Machine-learning estimates, not calculations

surrogate r²SCAN+rVV10 predicts that β′-TaRu(101)/fcc Th(111) has a work of separation of 3.36 J/m².

surrogate r²SCAN+rVV10 predicts that P63/mmc Ti2AlN(0001) on P63/mmc Ru(10-11) has a work of separation of 6.41 J/m².

surrogate r²SCAN+rVV10 predicts that cubic TiIr3(100)/tetragonal ZrH2(101) has a work of separation of 4.03 J/m².

surrogate r²SCAN+rVV10 predicts that hexagonal Pd2Si(10-10)/bcc V(111) has a work of separation of 4.34 J/m².